ML estimates for real and hypothetical materials (not first-principles results):

Calculations on NbS2Cl2 [P-1] with ML-r²SCAN+rVV10 yield a C33 of 34 GPa.
Calculations on InIrF6 [R-3] with ML-r2SCAN yield a C33 of 82 GPa.
With ML-r2SCAN, we obtain for Co4BS3 [Cmmm] a C33 of 209 GPa.
Calculations on Si2GeTe3 [Cmm2] with ML-r²SCAN+rVV10 yield a C33 of 62 GPa.
Calculations on Hf3ScGe3 [C2/m] with ML-r2SCAN yield a C33 of 227 GPa.
Calculations on Ca2LaSe3 [Immm] with ML-r2SCAN yield a C33 of 109 GPa.
With ML-r2SCAN, we obtain for CrNb3 [Imm2] a C33 of 224 GPa.
Calculations on Ra3Al2P4 [C2/c] with ML-r²SCAN+rVV10 yield a C33 of 76 GPa.
Calculations on Sr3CaGa7Pd6Au [Cm] with ML-r2SCAN yield a C33 of 100 GPa.
With ML-r2SCAN, we obtain for Y6ThSnRh2S2 [Pmma] a C33 of 126 GPa.
Calculations on Ti4W6O25 [I-4] with ML-r²SCAN+U yield a C33 of 160 GPa.
With ML-r²SCAN+U, we obtain for VO(PO4) (vanadyl phosphate) [C2/c] a C33 of 161 GPa.
With ML-r2SCAN, we obtain for BaLiScSe2S [Cmcm] a C33 of 99 GPa.
Calculations on Eu4Ga4NiP8Pd3 [R3m] with ML-r2SCAN yield a C33 of 147 GPa.
With ML-r²SCAN+rVV10, we obtain for CsCaAs [P4/nmm] a C33 of 29 GPa.
Calculations on Ba2SnLaS4 [P2/m] with ML-r²SCAN+rVV10 yield a C33 of 79 GPa.
Calculations on Rb2V3US6 [Fmmm] with ML-r2SCAN yield a C33 of 92 GPa.
Calculations on AgCuAl2Te4 [I-42m] with ML-r²SCAN+rVV10 yield a C33 of 75 GPa.
Calculations on ZnZr4(PO4)6 [P-1] with ML-r²SCAN+U yield a C33 of 146 GPa.
With ML-r2SCAN, we obtain for LaAs3 [C2/m] a C33 of 107 GPa.
Calculations on Ho2Cr4Ge2Ru17N3 [R-3m] with ML-r2SCAN yield a C33 of 401 GPa.
With ML-r²SCAN+rVV10, we obtain for Os2CF2 [P-6m2] a C33 of 110 GPa.
With ML-r2SCAN, we obtain for SrHf [Pnma] a C33 of 59 GPa.
Calculations on KHN2O4 [P21/c] with ML-r²SCAN+rVV10 yield a C33 of 33 GPa.
With ML-r2SCAN, we obtain for La2Mg4IrPd [Amm2] a C33 of 97 GPa.
With ML-r2SCAN, we obtain for W2Ir3B5 [Imm2] a C33 of 598 GPa.
Calculations on ScMn6GaCo7Ge6 [Pmm2] with ML-r2SCAN yield a C33 of 249 GPa.
With ML-r2SCAN, we obtain for Ti3Fe2Ni10Ge3 [I4mm] a C33 of 255 GPa.
With ML-r2SCAN, we obtain for Sr2Sc2O [P4/mmm] a C33 of 68 GPa.
Calculations on Sc4AsS3 [Cmmm] with ML-r2SCAN yield a C33 of 175 GPa.
Calculations on Ni6Be5Al [P-3m1] with ML-r2SCAN yield a C33 of 374 GPa.
Calculations on Ca3Mg7Al2 [R-3m] with ML-r2SCAN yield a C33 of 72 GPa.